The numbers that follow are not calculations or measurements: all are machine-learned estimates of what the specified method would give. Some random noise has been added.

The capture energy (drop in energy on adding one neutral interstitial to the neutral cluster) obtained with ML-HSE06 for the defect in diamond cubic Si (Fd3̄m, cubic) made by adding one Pt atom in an interstitial position to a vacancy decorated with three Zn on adjacent substitutional sites is 2.5 eV.
Our ML-HSE06 estimate of the pairing energy (positive = bound) for neutral pair from neutral constituents for the Li-Nb pair (Li(i)–Nb(i)) in zinc blende SiGe (ordered alloy phase) is 0.77 eV.
The ML-HSE06 sequential binding energy (energy with which the preformed neutral cluster holds one further neutral interstitial) for the defect in diamond cubic Si made by adding an interstitial Al atom to the BiV cluster is 4.72 eV.
Property: E_b (neutral pair from neutral constituents, positive = bound); system: a complex of B replacing Si and Ca replacing Si in zinc-blende Si0.5Ge0.5 (F-43m, no. 216, an ordered alloy); ML-HSE06 value: 0.7 eV.
ML-HSE06 binding energy of the complex for neutral pair from neutral constituents (positive if bound) for the Fe(i)–Bi(Ge) complex in germanium: 0.55 eV.
For reference, the ML-HSE06 interstitial-to-cluster binding energy for a single N interstitial held at a dopant-vacancy complex of composition S3V in diamond cubic Si (Fd-3m) (remark: all defects neutral) is 1.23 eV.
If you need the pair binding energy (> 0 is attractive) for neutral pair from neutral constituents for Zn_Ge-W_i in zinc blende SiGe (F-43m, No. 216, an ordered alloy), ML-HSE06 gives 1.61 eV.
The entry for the Ru–Y complex (Ru_Si–Y_Si) in Si records the ML-HSE06 E_bind for neutral pair from neutral constituents (energy cost of separating the pair) as about 2.0 eV.
In this work, the complex binding energy for neutral defects (positive means attraction) for a substitutional fluorine impurity adjacent to a substitutional silicon impurity ($\mathrm{F_{Ge}}$–$\mathrm{Si_{Ge}}$) in diamond-cubic Ge at the ML-HSE06 level is 0.6 eV.
Estimated binding energy E_b (positive if bound) for neutral pair from neutral constituents for a pair made of Sn at a substitutional site and F at a substitutional site in α-germanium (ML-HSE06): 0.8 eV.
